Estimates, from a fitted model

# ML-estimated formation enthalpy per atom [eV/atom]; ML-estimated highest zone-center phonon frequency [cm⁻¹]
LuNb₃O₉ -3.11, 910
HgTe2 -0.11, 170
Sr3O4 -2.72, 560
Zr₄P₃ -1.41, 370
LaTeBO₂ -2.64, 1300
Ba2ZnSeO6 -2.18, 740
In₃Sc₅ -0.53, 250
Li₂La -0.02, 300